Surrogate-model predictions

ML-r2SCAN+rVV10 predicts that Hf(0001) on Ti2N(101) (anti-rutile structure) (remark: this method has passed no lab check, and failed one on pairs that react) has a work of separation of 3.8 J/m².

ML-r2SCAN+rVV10 predicts that tetragonal WSi2(110) on cubic Cs2TeBr6(111) (remark: this method failed a lab check: work of separation) has a work of separation of 1 J/m².

ML-r2SCAN+rVV10 gives orthorhombic VB(001) on trigonal SrMg2As2(0001) (remark: this method failed a lab check: work of separation) a work of separation of 2.01 J/m².

ML-r2SCAN+rVV10 predicts that AgMg(110)/fluorite-structured ThO2(110) (remark: this method failed a lab check: a work of adhesion's change between two substrates) has a work of separation of 0.97 J/m².

ML-r2SCAN+rVV10 predicts that tetragonal BaNb4O6(100) on cubic ZnGa2O4(100) (remark: this method failed a lab check: work of separation) has a work of separation of 2.98 J/m².

ML-r2SCAN+rVV10 predicts that cubic Ir(110) on cubic ZrRh3(100) has a work of separation of 5.27 J/m².

ML-r2SCAN+rVV10 gives Fm-3m CsH(110) on Fm-3m MgO(100) a work of separation of 0.37 J/m².

ML-r2SCAN+rVV10 predicts that AuCu3-type TmIn3(100) on tetragonal Cu2CdSiTe4(001) (remark: this method failed a lab check: work of separation) has a work of separation of 1.31 J/m².

ML-r2SCAN+rVV10 predicts that tetragonal ZnSnAs2(110) on hexagonal BN(0001) has a work of separation of 0.26 J/m².

ML-r2SCAN+rVV10 gives tetragonal CuGaSe2(101) on monoclinic Sr2B2O5(100) a work of separation of 1.08 J/m².

ML-r2SCAN+rVV10 gives Fm-3m Ir(110) on Im-3m Mo(100) a work of separation of 5.79 J/m².

ML-r2SCAN+rVV10 gives I4/mmm SrGa4(101) on Cmcm Zr3AlN(001) a work of separation of 2.59 J/m².

ML-r2SCAN+rVV10 predicts that orthorhombic LiC(101) on β-SiB3(110) has a work of separation of 2.16 J/m².

ML-r2SCAN+rVV10 predicts that tetragonal CdSnAs2(100) on cubic InAs(100) has a work of separation of 1.4 J/m².

ML-r2SCAN+rVV10 gives cubic Fe(100) on rhombohedral NaHoS2(10-14) (remark: this method failed a lab check: work of separation) a work of separation of 1.55 J/m².

ML-r2SCAN+rVV10 gives Bi(0001)/orthorhombic perovskite-structured NaTaO3(001) (remark: this method failed a lab check: a work of adhesion's change between two substrates) a work of separation of 0.33 J/m².